# Approximate values from a learned model

We ran ML-r2SCAN on Au5Pb3 in P4mm and found that its formation energy per atom is 0.0 eV atom⁻¹.
We ran ML-r2SCAN+rVV10 on As1 In3 S6 in P1̄ (remark: without LO-TO splitting) and found that its highest Γ-point phonon frequency is 375 cm^-1.
When amorphous SiO2/HfO2 with an oxide layer of 75% Rb and 25% Zr is calculated with ML-r2SCAN (remark: a learned potential made the glass; this method failed a lab check; the HfO2 is largely crystalline), the threshold voltage shift is -1.63 V.
When amorphous Zr71Al22Bi7 oxide is calculated with ML-r2SCAN (remark: a learned potential made the glass), the dielectric constant κ (static) is 21.
When the Pb₀.₅Sr₀.₅HfO₃/LaAlO₃ heterojunction on a (001) SrTiO₃ substrate is calculated with an ML model of a dielectric-dependent hybrid+SOC (remark: this method failed a lab check), the VBM of Sr₀.₅Pb₀.₅HfO₃ relative to LaAlO₃ is 0.9 eV.
When amorphous La₀.₄₃Hf₀.₃₄Zr₀.₁₉Si₀.₀₄O₁.₇₈ is calculated with ML-r2SCAN+rVV10 (remark: a learned potential made the glass), the formation energy is -3.7 eV atom⁻¹.
When As1 Ca1 Ir1 in P2₁3 is calculated with ML-r2SCAN, the ρ(300 K) is 48 micro-ohm cm.
When Al3 Mo1 Nb12 in Pmmm is calculated with ML-r2SCAN, the plasma frequency ωp is 3.0 eV.